Approximate values: calculated results with some random noise added.

Q: What is the approximate r2SCAN metastable (2−/3−) defect level above the top of the valence band for the (La_Zr–Mg_Zr) defect complex in monoclinic ZrO₂ (P2₁/c)? A: about 0.79 eV.
With approximate PBE0, the (2+/+) defect level above the top of the valence band for a vacancy of O next to a vacancy of O in monoclinic ZrO2 (P21/c) is about 4.41 eV.
For the (In_Ge–V_Ge) defect complex in diamond-cubic Ge, we find the approximate HSE06 complex binding energy for neutral pair from neutral constituents (isolated defects minus complex) to be 1.0 eV.
Turning to a Σ5(310) grain boundary in Mo with its tight atom taken out, the approximate r²SCAN (Ansatz, on a learned potential's structure, grain ang: 20, mesh ang: 45, relaxed ang: 14) segregation energy per defect amounts to -3.7 eV.
At the approximate r²SCAN+rVV10 with HSE06 band edges level, the ΔE_v (GaGeTe relative to HfNCl) for the HfNCl/GaGeTe vdW heterojunction (remark: this method failed a lab check: barrier for holes) is 2.41 eV.
We consider Al on Zr's site next to a vacancy of O in monoclinic ZrO2 (P21/c), for which the approximate HSE06 complex binding energy for neutral pair from neutral constituents (isolated defects minus complex) is 3.81 eV.
